Machine-learning estimates, not calculations

We ran ML-estimated r2SCAN+rVV10 on Rh (110)/Al (110) and found that its work of separation is 5.33 J/m². We ran ML-estimated r2SCAN+rVV10 on Nb3Se4 (11-20)/Sr4As2O (001) (remark: this method failed a lab check: work of separation) and found that its work of separation is 0.65 J/m². We ran ML-estimated r2SCAN+rVV10 on Im-3m Li(100) on Cmce KO(110) (remark: this method failed a lab check: work of separation) and found that its work of separation is 0.72 J/m². We ran ML-estimated r2SCAN+rVV10 on TiH2 (101)/Y3Ge5 (011) and found that its work of separation is 1.64 J/m².